Machine-learning estimates, not calculations

[ML-estimated r2SCAN+rVV10] KErTe₂(0001) (R3̄m)/InSe(0001) (P6̄m2): work of separation = 0.19 J/m²